Source of all values: a machine-learned model estimating the named method's output, not calculations or measurements. Some random noise has been added.

The relaxed work of adhesion for the Cd(0001)/FeSi-type RhSi(001) stack with 2.7 Mg atoms per square nanometre between the layers (remark: this method has passed no lab check, and failed one on pairs that react), according to ML-predicted r2SCAN+rVV10, is about 1.79 J/m².
Within the ML-predicted HSE06 approximation, the pair stabilization energy (energy saved by combining two neutral defects into a neutral complex) for the 1NN complex of the As_F substitutional defect with an interstitial F atom in CaF2 (Fm-3m) takes the value 2.78 eV.
Method: ML-predicted HSE06; property: pair dissociation energy (energy needed to split the neutral pair into isolated neutral defects); structure: Au at an interstitial site adjacent to interstitial Au in germanium; value: about 1.50 eV.
Turning to a film of Pd(001) on C-ended tungsten carbide-type WC(0001) with F impurities at 6.8e14 cm⁻² at the interface (remark: not checked against measurements), the ML-predicted r2SCAN work of separation amounts to 1.4 J/m2.
Here the binding energy (neutral pair relative to its separate neutral parts, positive if bound) for a complex of a single In atom replacing Ga and the Au-on-Ga substitution at nearest-neighbour separation in GaN (P63mc) is given by ML-predicted HSE06 as 0.3 eV.
Estimated interfacial segregation energy for interstitial Au at the interface of SiGe(001) with an overlayer of Eu (remark: an idealized interface) (ML-predicted r2SCAN): about -4.83 eV.
In the case of a pair of adjacent defects in zinc-blende AlAs comprising the F_i defect and one Si atom in place of a host As atom, the binding energy (energy released when two neutral defects form a neutral pair) from ML-predicted HSE06 is 1.4 eV.
If ML-predicted HSE06 is used for the 1NN complex of a single Pt atom replacing Ga with interstitial Ru in zinc-blende GaP, the resulting binding energy (separated minus paired, all defects neutral) is about 1.5 eV.
System: Cr(110) on α-cristobalite-type SiO2(111) with N at 3/4 monolayer coverage between them (remark: this method failed a lab check: a work of adhesion's change between two substrates); functional: ML-predicted r2SCAN+rVV10; work of separation after relaxation: 0.46 J/m².
For the Be(0001)/KBr(110) (rock salt structure) junction incorporating B at a coverage of 1/3 ML (remark: this method failed a lab check: a work of adhesion's change between two substrates), the ML-predicted r2SCAN+rVV10 relaxed film-substrate work of separation is 0.4 J/m2.
Note that the ML-predicted r2SCAN segregation energy (best interface site versus semiconductor bulk, negative values favour pile-up) for an interstitial Cu atom at the interface between TaGe2 and Si(110) (remark: an idealized interface) is -1.70 eV.
If ML-predicted r2SCAN+rVV10 is used for Sr(001) on TiC(001) (rock salt structure) with 1.3e15 atoms/cm² of C between them (remark: this method has passed no lab check, and failed one on pairs that react), the resulting work of separation (relaxed separated slabs minus the joined interface, per unit area, with the impurity on its preferred side) is about 1.23 J/m2.
Entry for a pair of adjacent defects in SiGe comprising Sc at a site normally held by Si and substitutional Al on the Ge site (remark: all defects neutral): ML-predicted HSE06 defect-pair binding energy = 0.2 eV.
The ML-predicted r2SCAN prediction for the relaxed adhesion energy (work per area to split the interface, minimized over which surface keeps the impurity) of Mo(110) deposited over an amount of H equivalent to 1/3 ML on LaAlO3(10-14) (rhombohedral perovskite structure) (remark: not checked against measurements) is about 1.2 J/m².
Here the work of adhesion (energy per area to part the interface into relaxed surfaces, leaving the impurity where the energy is lower) for Fe(110) bonded to CuAl2-type Ni2B(101) with a sheet density of 9.4e14 Si atoms per cm² in between (remark: not checked against measurements) is given by ML-predicted r2SCAN as about 3.3 J/m².
The ML-predicted HSE06 value of the trapping energy (energy released when the neutral cluster binds one more neutral interstitial) for O at an interstitial site added to a vacancy decorated with four S on adjacent substitutional sites in Si (Fd-3m) is 1.6 eV.
